According to ML-r2SCAN+U, Mn3Sb2O4I4 (Cmce, no. 64) has a formation energy from the elements of -1.27 eV/atom.
At the ML model of the study of a defect (r2SCAN, against HSE06's band edges, with one trapped carrier's self-interaction removed) level, a vacancy on the O sublattice in SrTiO3 (Amm2, no. 38) (remark: further charges may be stable) shows an energy of formation of the defect with the Fermi energy at the gap centre, in the growth limit that favours it of -2.70 eV.
According to ML-HSE06+SOC, the InGaP (In content 18.75%)/GaAsP (P content 18.75%) heterojunction on Al0.25Ga0.75P(001) (remark: this method failed a lab check) has a CBM of GaAs0.8125P0.1875 relative to In0.1875Ga0.8125P of 0.02 eV.
According to ML-r2SCAN+rVV10 with HSE06 band edges, the Ag(110) (Fm-3m)/MgMoN2(10-12) (P63/mmc) interface (remark: this method failed a lab check) has an Ec − EF at the interface of 1.19 eV.